Estimates, from a fitted model

For each compound: ML-estimated lattice thermal conductivity [W/(m K)]; ML-estimated volume per atom V₀ [Å³ per atom]; ML-estimated thermal conductivity [W m⁻¹ K⁻¹]; ML-estimated enthalpy of formation from the elements [eV/atom]; ML-estimated elastic modulus E [GPa]
SiAgSe2: 0.61 23.8 0.70 -0.40 36
EuSn2B2 (europium tin boride) (space group P4/nmm): 7.9 18.77 14.0 -0.38 110
LiSrAsS4: 1.36 23.4 1.49 -1.1 39
tricalcium diarsenide (Ca3As2): 2.02 28.2 2.84 -1.3 61
Yb2FeTe (ytterbium iron telluride): 3.03 25.6 1.74 -0.77 65
Cd-Co-Ni compound Cd2CoNi: 4.63 15.28 42.9 0.04 110
Eu5Al2Sb6 (europium aluminum antimonide): 1.15 31.8 1.25 -1.0 58
Ag3KS2 (silver potassium sulfide): 0.52 22.2 0.470 -0.50 37
Fe0.83SbIr0.17: 2.88 18.10 2.34 -0.14 160
Ba5In2Sb6: 0.72 36.9 0.84 -1.0 48
AgNa2SbSe4: 0.384 26.2 0.52 -0.58 25
Te3SbSn: 0.57 32.2 0.51 -0.19 41
PrCu0.97Tl0.03Se2 (praseodymium copper thallium selenide): 0.94 22.4 1.08 -1.4 80
BaLi2Te2 (barium lithium telluride): 2.12 29.5 1.62 -1.5 46
ZrAg2As2: 1.65 19.45 4.76 -0.47 90
Hf0.08Nb0.72CoSb: 3.23 17.79 4.59 -0.37 180